| Crystal | Method | Remark | W_sep [J/m2] |
|---|---|---|---|
| Ni(001) on ReB2(11−20) (rhenium diboride structure) | ML-r2SCAN+rVV10 | this method failed a lab check | 5.25 |
| Sb(0001) coating on corundum-type Al2O3(01−12) | ML-r2SCAN+rVV10 | this method failed a lab check | 0.38 |
| Al3Sc(111) coating on Zr-terminated SrZrO3(010) | ML-r2SCAN+rVV10 | this method failed a lab check | 1.24 |
| Ir(111) coating on Al-terminated Ta2AlC(0001) | ML-r2SCAN+rVV10 | this method failed a lab check | 5.11 |
| Mo(110) coating on V-terminated VB2(0001) | ML-r2SCAN+rVV10 | this method failed a lab check | 5.78 |
| Sr(001) coating on SrHfO3(001) | ML-r2SCAN+rVV10 | this method failed a lab check | 0.98 |
| Fe(110) coating on MoC(10−11) | ML-r2SCAN+rVV10 | this method failed a lab check | 4.17 |
| Sn(100) coating on Si-terminated La2SiO5(010) | ML-r2SCAN+rVV10 | this method failed a lab check | 0.54 |
| Ir(111) on V2C(111) (ζ-Fe2N structure) | ML-r2SCAN+rVV10 | this method failed a lab check | 4.52 |
| Pd(111) on TiN(110) (rock salt structure) | ML-r2SCAN+rVV10 | this method failed a lab check | 3.60 |
| In(101) coating on Sc2Si2O7(111) | ML-r2SCAN+rVV10 | this method failed a lab check | 0.43 |
| Pd(001) coating on Ti2N(101) | ML-r2SCAN+rVV10 | this method failed a lab check | 4.18 |
| Pd(001) coating on V2C(110) | ML-r2SCAN+rVV10 | this method failed a lab check | 4.61 |
| Cu(111) coating on NaF(001) | ML-r2SCAN+rVV10 | this method failed a lab check | 0.37 |
| Re(0001) coating on CaO(001) | ML-r2SCAN+rVV10 | this method failed a lab check | 1.00 |
| Bi(0001) on MoB(110) (α-MoB structure) | ML-r2SCAN+rVV10 | this method failed a lab check | 1.15 |
| Ag(111) on Mo2N(100) (anti-anatase structure) | ML-r2SCAN+rVV10 | this method failed a lab check | 2.30 |
| AgMg(110) coating on B-terminated ScB2(11−21) | ML-r2SCAN+rVV10 | this method failed a lab check | 2.57 |
| Ba(110) coating on Mo2N(001) | ML-r2SCAN+rVV10 | this method failed a lab check | 1.73 |
| Be(0001) coating on ZrSiO4(101) | ML-r2SCAN+rVV10 | this method failed a lab check | 1.05 |
| Ta(110) coating on HfC(110) | ML-r2SCAN+rVV10 | this method failed a lab check | 5.15 |
| In(101) coating on SnO(001) | ML-r2SCAN+rVV10 | this method failed a lab check | 0.42 |
| Ba(110) coating on HfGeO4(001) | ML-r2SCAN+rVV10 | this method failed a lab check | 1.57 |
| Ni(001) on HfC(110) (rock salt structure) | ML-r2SCAN+rVV10 | this method failed a lab check | 4.70 |
| Pb(111) coating on tungsten carbide-type TaN(10−10) | ML-r2SCAN+rVV10 | this method failed a lab check | 0.88 |
| Co(0001) coating on corundum-type In2O3(0001) | ML-r2SCAN+rVV10 | this method failed a lab check | 1.44 |
| Au(111) coating on PtSi(111) | ML-r2SCAN+rVV10 | this method failed a lab check | 2.25 |
| Na(110) coating on NaF(110) | ML-r2SCAN+rVV10 | this method failed a lab check | 0.43 |
| Zn(0001) coating on BaO(001) | ML-r2SCAN+rVV10 | this method failed a lab check | 0.82 |
| Cd(0001) coating on AlF3(11−20) | ML-r2SCAN+rVV10 | this method failed a lab check | 0.22 |
| Ni(001) coating on Hf-terminated HfB2(0001) | ML-r2SCAN+rVV10 | this method failed a lab check | 5.51 |
| AgMg(110) coating on LaOCl(001) | ML-r2SCAN+rVV10 | this method failed a lab check | 0.31 |